Compound, Symmetry, Case, Theory, Remark, Result
(001) Fe2Ni5Ge4Pt5 surface, I41/amd, -, ML-r2SCAN, -, surface energy σ 1.33 J m-2
PbCl2-type CaF2, -, Na dopant on a Ca site, ML-DD-RSH-CAM, further charges may be stable, ε(+/0) − Ev 1.95 eV